Surrogate-model predictions (not first-principles results):

Calculations on the (001) surface plane of tetragonal Fe2HoGe2 (I4/mmm, tetragonal) with ML-RPBE yield a DFT-RPBE adsorption energy E_ads of N of -0.23 eV.
With ML-HSE06 + SOC, we obtain for the AlxGa1−xP (x = 0.875)/ZnS1−xSex (x = 0.5) heterojunction, pseudomorphic on GaAs(001) (remark: this method failed a lab check) an E_c(ZnS0.5Se0.5) - E_c(Al0.875Ga0.125P) of 0.31 eV.